Learned estimates of DFT results for known or invented materials (not simulated directly)

Compound; Space group; Method; Resistivity times mean free path along best axis [×10⁻¹⁶ Ω m²]
SmCuP; P63/mmc; ML-r2SCAN meta-GGA; 16.1